Crystal  Symmetry  System  Theory  Remark  Result
AlAs–AlAs1−xPx (x = 0.4375) heterointerface, (001) orientation, at the in-plane lattice constant of In0.125Ga0.875As  -  -  ML-HSE06 + SOC  this method failed a lab check  conduction band offset E_c(AlAs0.5625P0.4375) − E_c(AlAs) -0.23 eV
TiMgN2  I4_1/amd  -  ML-r²SCAN  -  isotope-pure κ_ph at T = 300 K, averaged over directions (BTE, r2SCAN) 10.3 W/(m K)
Sr2Nb2O7(010) [Cmc2_1]/BaSrTi2O6(110) [I4mm] [perovskite (100)]  -  -  ML-r2SCAN+rVV10 with HSE06 band edges  -  valence band offset E_v(Sr2Nb2O7) − E_v(BaSrTi2O6) -1.02 eV
VAl2Ge  I4/mmm  (112) surface  ML-r²SCAN  -  surface energy σ 1.02 J/m^2
Cs2CuVO4  C2/m  (40-1) surface  ML-r²SCAN  -  E_vac − E_VBM 3.41 eV
OsAl2(001) [I4/mmm]/Zn2SnO4(001) [Imma] [spinel (100)]  -  -  ML-r2SCAN+rVV10 with HSE06 band edges  -  valence band offset E_v(OsAl2) − E_v(Zn2SnO4) 2.47 eV
Sb2S3(100) [Pnma]/Ga2O3(100) [C2/m] stack  -  -  ML-r2SCAN+rVV10  this method failed a lab check  ideal work of separation (W_sep) 0.30 J/m^2
Ge2Si  C2  -  ML-r²SCAN  -  static dielectric constant 15.0
Ra3Sb4S12  Im-3m  -  ML-r²SCAN  -  shear modulus μ 23.5 GPa
Ti3Sr on amorphous HfO2  -  -  ML-r²SCAN  a learned potential made the glass; this method failed a lab check  effective work function of the metal on the dielectric 3.24 eV
BaTi4V6B2S16  P42/m  -  ML-r²SCAN  -  shear modulus μ 48.6 GPa
Zr3AlN(001) [Cmcm]/AlNbO4(110) [C2/m] interface  -  -  ML-r2SCAN+rVV10 with HSE06 band edges  this method failed a lab check  Φ_Bn 0.55 eV
DyZnPO  R-3m  neutral O vacancy, O-rich  ML-r²SCAN  -  formation energy 6.55 eV
Ni3Ta5Ba  C2/m  -  ML-r²SCAN  -  shear modulus μ 42.7 GPa
UPt3K2Br6  P1  -  ML-r2SCAN+rVV10  -  estimated VBM–CBM gap 0.64 eV
amorphous Hf96La4 oxide  -  -  ML-r2SCAN+rVV10  a learned potential made the glass  formation energy -3.74 eV per atom